Task: estimate the ML-r2SCAN result for orthorhombic In2Mg3Y (space group Immm, orthorhombic).
Answer: predicted band-gap energy 0.00 eV